Surrogate-model predictions

- hexagonal ScB2 (0001)/rhombohedral RbErS2 (0001): ML-r2SCAN+rVV10 (remark: this method failed a lab check: work of separation) work of separation 0.57 J/m²